Surrogate-model predictions

According to surrogate hybrid DFT (HSE06), Al on C's site next to Pt on C's site in C (Fd-3m) (remark: shallow levels aren't counted) has a (0/+1) CTL above the VBM of 2.09 eV.
At the ML-hybrid DFT (HSE06) level, the vanadium interstitial adjacent to a substitutional rhenium impurity at the silicon site in low quartz (SiO<sub>2</sub>) (remark: shallow levels aren't counted) shows a (+3/+4) CTL above the VBM of 1.13 eV.